Estimates, from a fitted model

Columns: ML-estimated room-temperature thermal conductivity [W/(m K)]; ML-estimated shear modulus [GPa]; ML-estimated linear thermal expansion coefficient [10⁻⁶/K]
NaBr0.7I0.3 | 1.42 10.4 42
CaH4SeO6 | 1.37 16.9 21
Mg2Ge0.3Si0.7 (Fm-3m, cubic) | 3.91 47.6 14
In0.95Al0.05SnS3 | 0.91 18.5 12
KPrMo2O8 | 2.50 27.0 13
KGdO2 | 4.79 48.5 14
Cd2.95In0.05As2 | 1.46 19.6 14
Al3PS3 (Pmn21) | 3.39 32.4 9
NdCu1.06P0.16As1.84 | 12.1 41.8 15
InNiPd | 29.3 44.9 14
OSe2Yb2 | 1.59 31.8 14
B3P0.5As0.5O6 | 4.13 27.6 18
Dy0.995Nd0.005VO4 | 7.7 52 4.7
SrFZnBiS3 | 0.82 26.9 16
Al2BiS4 (P4/nnc, tetragonal) | 1.71 20.4 13
Nd2Pt4PbO11 | 2.83 58 8
CoNiSb | 22.8 55 14
Bi2S2Se | 1.02 21.8 14
K3TbBi2 (P-3m1) | 1.05 10.3 25
Zn2AlCsTe4 | 1.08 12.2 21
Ag4DySb12 | 4.54 24.3 16
CoS1.89Se0.11 | 6.7 60 13
RuZrSb | 9.3 60 9
Ti2Lu2S7 (C2/m, monoclinic) | 1.15 30.4 12